Surrogate-model predictions

| compound | case | functional | remark | result |
|---|---|---|---|---|
| zinc-blende ZnTe | Ta in place of one Zn atom next to an extra, interstitial Cu atom | estimated HSE06 | - | binding energy of the -1 complex 0.51 eV |
| 4H-SiC | extra, interstitial N atom beside B on the Si site | ML-predicted HSE06 | shallow levels aren't counted | transition level for -1/-2 relative to the VBM 2.83 eV |